Surrogate-model predictions

crystal & method & remark & work of separation [J/m²] \\
\hline
I4/mcm Co2B(211) on Pnma Cr3C2(101) & estimated r2SCAN+rVV10 & - & 4.42 \\
I4/mmm NbGa3(112) on Fdd2 Y3Ge5(010) & estimated r2SCAN+rVV10 & - & 1.93 \\
P6/mmm YGa2(0001) on Fd-3m Lu2Ti2O7(110) & estimated r2SCAN+rVV10 & this method failed a lab check: work of separation & 1.67 \\
rutile RuO2(110) on top of PbFCl-type NdSF(001) & estimated r2SCAN+rVV10 & this method failed a lab check: work of separation & 1.18 \\
fluorite ThO2(111) on top of rhombohedral TlBiS2(0001) & estimated r2SCAN+rVV10 & - & 0.33 \\
orthorhombic PtF4(110) on top of tetragonal La2Pd2O5(100) & estimated r2SCAN+rVV10 & - & 2.39 \\
tetragonal LaCuOS(102) on top of orthorhombic BaMgF4(010) & estimated r2SCAN+rVV10 & - & 0.75 \\
NiAs-type RhTe(10-10) on top of orthorhombic Sc2Te3(001) & estimated r2SCAN+rVV10 & this method failed a lab check: work of separation & 1.06 \\
hexagonal Mg(0001) on top of orthorhombic Ru5Si3(110) & estimated r2SCAN+rVV10 & - & 3.02 \\
tetragonal Sr2TiO4(001) on top of orthorhombic Sr2Ge(100) & estimated r2SCAN+rVV10 & - & 0.66 \\
fcc Th(110) on top of orthorhombic NiGe(011) & estimated r2SCAN+rVV10 & - & 3.14 \\
P-3m1 CaCd2P2(0001) on P-3m1 Ac2O3(0001) & estimated r2SCAN+rVV10 & - & 1.24 \\